Surrogate-model predictions for real and hypothetical materials (not calculations).

We ran ML-r2SCAN on Al6Cu2In intermetallic (Immm, No. 71) and found that its daylight transmission at 10 nm thickness is 11 %.
When As5Ge2 (R-3m, No. 166) is calculated with ML-r2SCAN, the daylight transmission at 10 nm thickness is 24 %.
When Sr4Ir7Ga6 intermetallic (Im-3m, No. 229) is calculated with ML-r2SCAN, the daylight transmission at 10 nm thickness is 28 %.
When La2RhPdV2Se2 (P-4m2, No. 115) is calculated with ML-r2SCAN, the daylight transmission at 10 nm thickness is 33 %.
We ran ML-r2SCAN on uranium yttrium silicide (UYSi) (Pnma, No. 62) and found that its daylight transmission at 10 nm thickness is 25 %.
We ran ML-r2SCAN on Ru2ZnAl2 intermetallic (P-6c2, No. 188) and found that its daylight transmission at 10 nm thickness is 28 %.
We ran ML-r2SCAN on Ni4Pd5Ag intermetallic (P4/mmm, No. 123) and found that its daylight transmission at 10 nm thickness is 24 %.
We ran ML-r2SCAN on Mn2RhN (R3m) and found that its daylight transmission at 10 nm thickness is 23 %.
We ran ML-r2SCAN on Mn3In4Ni7TePd6 (P-3, No. 147) and found that its daylight transmission at 10 nm thickness is 27 %.
We ran ML-r2SCAN on SrErCd4 intermetallic (P6/mmm, No. 191) and found that its daylight transmission at 10 nm thickness is 35 %.
When In3N2Zn4 (Pbca) is calculated with ML-r2SCAN, the daylight transmission at 10 nm thickness is 21 %.
When La2RuC10 (Pbam) is calculated with ML-r2SCAN, the daylight transmission at 10 nm thickness is 49 %.
When Rh7Sn3P2 (Cmmm) is calculated with ML-r2SCAN, the daylight transmission at 10 nm thickness is 21 %.
When ScAsAu (Cmcm, No. 63) is calculated with ML-r2SCAN, the daylight transmission at 10 nm thickness is 24 %.
We ran ML-r2SCAN on Mg2Ag2Au5 intermetallic (P-1, No. 2) and found that its daylight transmission at 10 nm thickness is 40 %.
We ran ML-r2SCAN on IrNi2Zn intermetallic (Cmcm, No. 63) and found that its daylight transmission at 10 nm thickness is 18 %.